Surrogate-model predictions for known or invented materials (not simulated directly).

We ran ML-DFT-r2SCAN on CaZn3Ge (space group Cm) and found that its heat of formation is -0.33 eV/atom.
We ran ML-DFT-r2SCAN on glassy (Ta₂O₅)₀.₂₇₄(SiO₂)₀.₅₄₈(SrO)₀.₁₇₈ (remark: a learned potential made the glass) and found that its static relative permittivity is 10.0.
We ran ML-DFT-HSE06 on La₆Ti₂SnGe₂Te₆ (space group P4/mmm, tetragonal) and found that its predicted band gap is 0.00 eV.
When La3GeSn3 (space group C2/m) is calculated with ML-DFT-r2SCAN, the unscreened plasma frequency is 2.10 eV.
We ran ML-r2SCAN+rVV10 with HSE06 band edges on In vacancy in CdIn2Se4 (space group Fddd) (in the growth that favours it most) (remark: further charges may be stable) and found that its formation energy with the Fermi level at midgap is 2.13 eV.
When YLu₄ZrIn₂ (space group P4mm, tetragonal) is calculated with ML-DFT-r2SCAN, the unscreened plasma frequency is 2.59 eV.
We ran ML-DFT-HSE06 on AgCdYS3 (space group C222) and found that its predicted band gap is 2.20 eV.
When Mn3Zn6PPd6Rh5 (space group P-6m2) is calculated with ML-DFT-r2SCAN, the heat of formation is -0.47 eV/atom.